Rough figures, taken from calculations and perturbed at random

compound	symmetry	system	theory	remark	result
wurtzite aluminum nitride	P63mc	H interstitial complexed with a Sc dopant on an Al site	approximate HSE	-	E_b (Sc_Al⁰ + H_i⁻ → (Sc_Al-H_i)⁻, energy cost of separating the pair) 0.52 eV
ordered Si0.5Ge0.5	F-43m	migration of the Ta interstitial, ordered zinc-blende, neutral charge state, unpaired electrons: 1	approximate HSE	If the spin changes on the way, to 3 unpaired electrons, the barrier in r2SCAN could be as low as 2.05 eV; If the spin changes on the way, to 3 unpaired electrons, the barrier in HSE06 could be as low as 2.01 eV	E_m (3D) 2.36 eV
wurtzite GaN	P63mc	Ca on Ga's site next to P on N's site	approximate HSE	Ca_Ga–P_N can rearrange into a lower defect	E_b (Ca_Ga⁰ + P_N⁺ → (Ca_Ga-P_N)⁺, energy cost of separating the pair) 0.97 eV
monoclinic hafnium dioxide	-	Cu interstitial complexed with an Al dopant on a Hf site	approximate HSE	-	E_b (Al_Hf⁰ + Cu_i³⁺ → (Al_Hf-Cu_i)³⁺, energy cost of separating the pair) 1.11 eV
aluminum arsenide (AlAs)	F-43m	migration of the Ti interstitial, zinc-blende, 1+ charge state, unpaired electrons: 3	approximate r²SCAN	-	E_m (3D) 1.67 eV
aluminium oxide (Al2O3)	C2/m	migration of the Na interstitial, θ-phase, 1+ charge state	approximate r²SCAN	-	barrier to migration in the [0 1 0] direction 0.23 eV
β-Ga2O3	C2/m	Al on Ga's site next to a vacancy of Ga	approximate HSE	Al_Ga–v_Ga(+1) can rearrange into a lower defect; Al_Ga–v_Ga can rearrange into a lower defect	(+/0) donor level above the valence band 0.87 eV
cubic diamond (carbon)	-	H interstitial complexed with substitutional Mg	approximate HSE	-	(+/0) donor level above the valence band 1.24 eV
monoclinic zirconium oxide	P21/c	O-site vacancy complexed with a Si dopant on a Zr site	approximate HSE	-	E_b (Si_Zr⁻ + V_O⁰ → (Si_Zr-V_O)⁻, energy cost of separating the pair) 1.13 eV
c-silicon	-	C interstitial complexed with substitutional Zn	approximate HSE	Zn_Si–C_i can rearrange into a lower defect	E_b (Fermi energy at the conduction band edge, energy cost of separating the pair) 0.91 eV
2H-tungsten disulphide	-	H interstitial complexed with a Cl dopant on a S site	approximate HSE	-	E_b (Fermi energy at the conduction band edge, energy cost of separating the pair) 0.65 eV
α-quartz silicon dioxide	P3221	N dopant on an O site complexed with an As dopant on a Si site	approximate HSE	-	E_b (As_Si⁺ + N_O⁻ → (As_Si-N_O)⁰, energy cost of separating the pair) 2.02 eV
boron arsenide (BAs)	F-43m	migration of the Hf interstitial, zinc-blende, 2+ charge state	approximate r²SCAN	-	E_m (3D) 2.84 eV
A-type lanthanum(III) oxide	-	Zr dopant on a La site complexed with a N dopant on an O site	approximate HSE	-	(3+/0) transition level above the valence band 2.09 eV
3C-SiC	F-43m	B on C's site next to B on Si's site	approximate HSE	-	(0/-) acceptor level above the valence band 1.37 eV
zinc(II) oxide (ZnO)	P63mc	diffusion of the In_Zn-V_Zn complex, wurtzite, 1- charge state	approximate r²SCAN	-	migration barrier in the (0 0 1) plane 0.92 eV
2H-tungsten diselenide	P63/mmc	Ta dopant on a W site complexed with a N dopant on a Se site	approximate HSE	-	E_b (N_Se⁰ + Ta_W⁻ + h⁺ → (N_Se-Ta_W)⁰, energy cost of separating the pair) 0.61 eV
c-indium sesquioxide	-	W dopant on an In site complexed with a C dopant on an O site	approximate HSE	C_O–W_In(+5) has rearranged away from the named sites; the host may rearrange around C_O–W_In(+5); C_O–W_In(+5) may not be converged; a level of C_O–W_In may be missing	E_b (C_O²⁺ + W_In³⁺ → (C_O-W_In)⁵⁺, energy cost of separating the pair) -0.98 eV
cubic Sc2O3	Ia-3	vacancy of O next to a vacancy of Sc	approximate HSE	-	E_b (neutral pair from neutral constituents, energy cost of separating the pair) 6.47 eV
NiSi2	Fm-3m	Ta migration by the vacancy mechanism, fluorite-type, on Ni's site, paired with a vacancy of Ni	approximate r²SCAN	In r2SCAN the search met a form with two or more host atoms on other elements' sites, 1.7 eV under the path's top	E_m (3D) 2.82 eV
zincblende gallium(III) arsenide	F-43m	Te dopant on an As site complexed with a Se dopant on an As site	approximate HSE	the host may rearrange around Se_As–Te_As(0); at or just beyond a band edge in HSE06	(2+/0) transition level above the valence band 1.93 eV
rutile germanium oxide	-	Si dopant on a Ge site complexed with a Sb dopant on a Ge site	approximate HSE	-	E_b (Sb_Ge⁺ + Si_Ge⁰ → (Sb_Ge-Si_Ge)⁺, energy cost of separating the pair) 0.13 eV
zircon-type ZrSiO4	-	silicon–oxygen divacancy	approximate HSE	v_O–v_Si can rearrange into a lower defect; v_Si can rearrange into a lower defect	E_b (V_O²⁺ + V_Si⁴⁻ → (V_O-V_Si)²⁻, energy cost of separating the pair) 5.72 eV